Estimates from a network trained on simulations (not simulated directly).

We ran ML-r2SCAN meta-GGA on Lu2Zr15Sc3Ir10 [Cmm2] and found that its Drude plasma energy ħΩ_p is 2.18 eV.
When Mg1 Mn6 Pd4 Pt2 Sb4 [R3m, No. 160] is calculated with ML-r2SCAN meta-GGA, the Drude plasma energy ħΩ_p is 4.05 eV.
When Pd4 Y1 Zr1 [F-43m, No. 216] is calculated with ML-r2SCAN meta-GGA, the Drude plasma energy ħΩ_p is 3.59 eV.
When Mg2 Ni3 P1 [R-3m, No. 166] is calculated with ML-r2SCAN+rVV10, from the Fermi surface, the average plasma frequency is 4.59 eV.
When Bi1 Sb5 Y8 [I-4, No. 82] is calculated with ML-r2SCAN+rVV10, the Drude plasma energy ħΩ_p is 1.77 eV.
We ran ML-r2SCAN meta-GGA on Ge2 Mo1 Sc2 [P4/mbm, No. 127] and found that its Drude plasma energy ħΩ_p is 2.69 eV.
When Cu8 In3 Zn1 [R3m, No. 160] is calculated with ML-r2SCAN meta-GGA, the Drude plasma energy ħΩ_p is 6.74 eV.
When La2 Pt1 Si1 [P21/m, No. 11] is calculated with ML-r2SCAN meta-GGA, the Drude plasma energy ħΩ_p is 2.23 eV.
We ran ML-r2SCAN meta-GGA on Cu3 Mg2 Ni1 S12 [P-3m1, No. 164] and found that its Drude plasma energy ħΩ_p is 2.19 eV.
When Al7 Ga7 In1 Ti1 [P-3m1, No. 164] is calculated with ML-r2SCAN meta-GGA, the Drude plasma energy ħΩ_p is 5.70 eV.
We ran ML-r2SCAN meta-GGA on Co1 Ru3 [R-3m, No. 166] and found that its Drude plasma energy ħΩ_p is 6.34 eV.
We ran ML-r2SCAN meta-GGA on C2 In1 S1 V4 [P-6m2, No. 187] and found that its Drude plasma energy ħΩ_p is 3.32 eV.